Rough figures, taken from calculations and perturbed at random

Task: estimate the approximate HSE06 result for the Hᵢ–W(Hf) complex in m-HfO₂.
Answer: binding energy (positive if they attract) (W_Hf(+2) + H_i(+1) → W_Hf–H_i(+3)) -0.77 eV